{"compound": "P63mc ZnS(10-10) [4H polytype] on P63/mmc SrIn2P2(0001)", "method": "ML-r²SCAN+rVV10", "remark": "this method failed a lab check", "interface separation energy [J m-2]": 1.1}
{"compound": "orthorhombic BaMgF4 (010) on hexagonal CuScO2 (11-20), coincidence cell 2", "method": "ML-r²SCAN+rVV10", "remark": "this method failed a lab check", "interface separation energy [J m-2]": 0.9}
{"compound": "Fm-3m PrN(100) on I-42m Ag2ZnSnS4(001), fit 2", "method": "ML-r²SCAN+rVV10", "remark": "this method failed a lab check", "interface separation energy [J m-2]": 1.0}
{"compound": "cubic Ba3SnO (100) on cubic CsPbF3 (100)", "method": "ML-r²SCAN+rVV10", "remark": "this method failed a lab check", "interface separation energy [J m-2]": 1.1}